Neural-network predictions for materials that may not exist (not calculations).

Y4Zr2Mo3O20 (space group Fddd, #70) | ML-r2SCAN+U | E_form -3.00 eV per atom
Li5CuO4 (space group C2/m, #12), (201) surface, from the bulk band edges | ML-HSE | valence band maximum below the vacuum level 5.31 eV
Ni(111)/NiSi(111) | ML-r2SCAN+rVV10 (remark: this method failed a lab check) | work of separation W_sep 3.93 J/m²
Nb3Mn2In (space group P4/mmm, #123), (111) surface | ML-r²SCAN | γ_surf 1.99 J/m²
Bi2S11 (space group P1, #1) | ML-r2SCAN+D4 | predicted VBM–CBM gap 1.65 eV
ReFeB4 (space group Pmma, #51) | ML-GGA-PBEsol | room-temperature resistivity 20.9 μΩ-cm
Li13Ca11N12 (space group Pmm2, #25), neutral vacancy on the N sublattice, at the N-rich extreme | ML-r²SCAN | E_form 0.73 eV
ordered ZrSe0.5S1.5 (space group C2/m, #12), substitutional Nb impurity at the Zr site | ML-HSE (remark: further charges may be stable) | (0/-) charge transition level above the VBM 1.27 eV
Si0.03125Ge0.96875/InP on GaAs(110) | ML-HSE06 + SOC (remark: this method failed a lab check) | band offset CBM(InP) − CBM(Si0.03125Ge0.96875) -0.04 eV
Sr3CrSbRuO11 (space group C2/m, #12) | ML-r2SCAN+U and HSE06 | ε(0) 26.6
Fm-3m Ag(111) contact to R-3m NaRhO2(10-14) | ML-r2SCAN+rVV10 with HSE06 band edges (remark: this method failed a lab check) | barrier height Φ_Bn 1.95 eV
a-Ir-Hf-Zr (44 at.% Hf and 11 at.% Zr, balance Ir) | ML-r²SCAN (remark: a learned potential made the glass) | formation energy -0.73 eV per atom
Sr5In6O14 (space group P21/c, #14), (101) surface | ML-r²SCAN | valence band maximum below the vacuum level 4.98 eV
non-crystalline Te-As-Ga-Se (27 at.% As, 26 at.% Ga and 13 at.% Se, balance Te) | an ML model of a learned potential | density ρ 4.98 g cm⁻³
K5Bi4InTeS9 (space group R3m, #160), substitutional Ca impurity at the S site, growth conditions giving the lowest defect formation energy | ML-r2SCAN+rVV10 with HSE06 band edges (remark: further charges may be stable) | formation energy ΔE_f with the Fermi level at the center of the bandgap 2.09 eV
amorphous Hf59Sc31Si10 oxynitride with 32% N | ML-r2SCAN+rVV10 (remark: a learned potential made the glass) | formation energy -3.01 eV per atom